Estimated by a model fitted to DFT

{"formula": "4H-SiC", "case": "Li_i interstitial beside N substituting for C", "xc": "surrogate HSE06", "remark": "shallow levels aren't counted", "ε(+2/0) referenced to the valence band edge [eV]": 2.28}